Estimates, from a fitted model

Table. ML-estimated formation enthalpy [eV/atom].
Ni₅Te₄Br₂S₁₂ (#15) is -0.31
I3N is 0.35
HfC₀.₉₂₁₂N₀.₀₁₈₈ is -1.11
titanium cadmium sulfide (TiCdS₃) is -1.14
europium germanide (Eu₃Ge₄) is -0.76
cerium iridium oxide (Ce₂IrO₂) is -2.58
calcium technetium oxide (Ca₂TcO₄) is -2.70
CuSb6 is 0.02
Co₆P₅Ru₁₂Pt₉ is -0.25
Co3Al2(MnO4)3 is -2.14
tantalum germanide (Ta₂Ge) is -0.38
copper carbide (Cu₃C) is 0.35
Li₂H₂WS₅ is -0.71
Fe2Mg is 0.02
zirconium oxide (Zr₂O₃) (#12) is -3.37
dysprosium selenide (Dy₂Se₃) is -2.10
Cs2Gd2SiHg3I10 is -1.16
DyTeI is -1.58
LiMg₂ intermetallic is -0.06
Mo2Br3 is -0.68
Hf₄ZrMn₂AlPt is -0.46
Na(CuTe)₂ is -0.41
Rh₄Cd₃ intermetallic is -0.11
LaRe₃ClO₇ is -2.11
BiS₀.₅₄Se₀.₄₆I is -0.38
Mn₃CrSi₃Pb₂O₁₄ is -2.37
barium iron nickel phosphide (Ba₃FeNi₆P₇) is -0.82
NdTeS is -1.76
Ti7O8 is -2.88
Fe3N2 is -0.16
HgRbSeO₃F₃ (#2) is -1.50
BaSr₃Sb₂O is -1.74